These calculated values have been blurred a little, so none is exact.

The entry for the FeP2(010)/hexagonal CdSe(10-10) heterojunction records the approximate r2SCAN+rVV10 with HSE06 band edges conduction band offset Ec(FeP2) − Ec(CdSe) as 0.9 eV.
In the case of P4/nmm BiOF(001) on F-43m CdSe(100), the conduction band offset Ec(BiOF) − Ec(CdSe) from approximate r2SCAN+rVV10 with HSE06 band edges is 0.83 eV.
For P42/mnm SnO2(100) on R-3m KLaO2(0001), the conduction band offset Ec(SnO2) − Ec(KLaO2) expected from approximate r2SCAN+rVV10 with HSE06 band edges is -4.95 eV.
For the SnTe(100)/LiCoO2(10-14) heterojunction, the conduction band offset Ec(SnTe) − Ec(LiCoO2) at the approximate r2SCAN+rVV10 with HSE06 band edges level of theory is -1.36 eV.
The conduction band offset Ec(RbTmO2) − Ec(CdS) obtained with approximate r2SCAN+rVV10 with HSE06 band edges for the RbTmO2(10-14)/hexagonal CdS(11-20) heterojunction (remark: 4f levels left out) is about 3.5 eV.
System: R-3m NaScO2(10-14) on P63/mmc MnTe(10-10); functional: approximate r2SCAN+rVV10 with HSE06 band edges; conduction band offset Ec(NaScO2) − Ec(MnTe): about 4.17 eV.
Approximate r2SCAN+rVV10 with HSE06 band edges | the Te3SeO8(001)/CaMg2Sb2(0001) heterojunction | conduction band offset Ec(Te3SeO8) − Ec(CaMg2Sb2) | about -0.95 eV
In the case of the Mg2V2O7(001)/PbSe(110) heterojunction, the conduction band offset Ec(Mg2V2O7) − Ec(PbSe) from approximate r2SCAN+rVV10 with HSE06 band edges is about 0.0 eV.
